Crystal & Symmetry & System & Theory & Remark & Result \\
\hline
Ag(100)/La₂Pd₂O₅(100) Schottky contact & - & - & ML-r²SCAN+rVV10 with HSE06 band edges & this method failed a lab check & Schottky barrier to the conduction band 0.71 eV \\
glassy Nb₀.₈Sr₀.₂O₂.₂ & - & - & ML-r²SCAN+rVV10 & a learned potential made the glass & mass density ρm 4.43 g cm⁻³ \\
In0.25Ga0.75As0.25Sb0.75/Al0.875Ga0.125Sb on GaSb(001) & - & - & ML-HSE06 + SOC & this method failed a lab check & conduction band offset Ec(second layer) − Ec(first layer) 0.80 eV \\
Re(0001) coating on SrF₂(110) (fluorite structure) & - & - & ML-r²SCAN+rVV10 & this method failed a lab check & work of interfacial separation per unit area 0.52 J/m² \\
monoclinic NaLiSrMgF₆ & Pc & - & ML-rev-vdW-DF2 & - & modulus of elasticity in shear 38.0 GPa \\
rhombohedral Y₂Co₁₂GeRuO₂₄ & R3̄ & - & ML-HSE06 hybrid DFT & - & estimated band gap 2.00 eV \\
P-6m2 ZrTe(10-11) on Fm-3m Cu(110) & - & - & ML-r²SCAN+rVV10 & this method failed a lab check & interface separation energy 2.52 J/m² \\
rhombohedral RbYS₂ & R3̄m & point defect V_S, optimal growth conditions for forming the defect & ML-r²SCAN+rVV10 with HSE06 band edges & further charges may be stable & midgap formation energy -0.20 eV \\
Ru3Nb on amorphous HfO2 & - & - & ML-r2SCAN meta-GGA & a learned potential made the glass; this method failed a lab check & effective work function of the metal on the dielectric 4.17 eV \\
glassy In₀.₁₂Si₀.₃₂Te₀.₅₆ & - & - & ML-r2SCAN meta-GGA & a learned potential made the glass & static relative permittivity 13.3 \\
TiAl(101) coating on MoO₃(100) (molybdite structure) & - & - & ML-r²SCAN+rVV10 & this method failed a lab check & work of interfacial separation per unit area 3.36 J/m² \\
orthorhombic LiEr₂(SO₄)₂F₃ & Pbcn & - & ML-r2SCAN meta-GGA & - & formation energy from the elements -2.84 eV/atom \\
SrAu2S2 & I41/amd & at 300 K & ML-r²SCAN+rVV10 & - & lattice thermal conductivity κ_pure of isotopically pure material 1.70 W/m-K \\
In₀.₇₅Al₀.₂₅As₀.₈₁₂₅P₀.₁₈₇₅/AlSb, pseudomorphic on InAs(001) & - & - & ML-HSE06 + SOC & this method failed a lab check & conduction band offset Ec(second layer) − Ec(first layer) 0.98 eV \\
triclinic Sr₂Ca₄ScPN₄ & P1̄ & - & ML-r2SCAN meta-GGA & - & average linear thermal expansion coefficient at 300 K 10.2 10⁻⁶/K \\
monoclinic SrN₂O₄ & C2/m & point defect V_O⁰, in the oxygen-rich limit & ML-r2SCAN meta-GGA & - & E_form 2.13 eV \\
monoclinic Ba₂YSe₂Bi₄ & C2/m & - & ML-r²SCAN+rVV10 & - & free-carrier plasma frequency 3.27 eV \\
glassy Ga₀.₃₃As₀.₁₅Te₀.₂₆Se₀.₂₆ & - & - & ML-r²SCAN+D3 & a learned potential made the glass & formation energy per atom -0.31 eV/atom \\
Pd(100) contact to 1L BiOBr & - & - & ML-r²SCAN+rVV10 & - & unrelaxed separation energy per unit area 0.80 J/m² \\
Ni₂Si(100)/InPO₄(011) Schottky contact & - & - & ML-r²SCAN+rVV10 with HSE06 band edges & this method failed a lab check & Schottky barrier to the conduction band 1.47 eV \\
LaVO₄(001) with a SrZrN₂(101̄4) overlayer & - & - & ML-r²SCAN+rVV10 & this method failed a lab check & interface separation energy 0.99 J/m² \\
rhombohedral Pb₆BaF₁₂ & R3̄ & (101̄1) surface, from the bulk band edges & ML-r2SCAN meta-GGA & - & ionization energy 6.31 eV \\
orthorhombic Al₂GeO₄F₂ & Pnma & point defect Cl_O & ML-HSE06 hybrid DFT & further charges may be stable & acceptor ionization energy (−1/0) 5.10 eV \\
cubic Mn & I4̄3m & isolated Cu solute atom & ML-r2SCAN meta-GGA & - & enthalpy of solution from the pure element -0.11 eV \\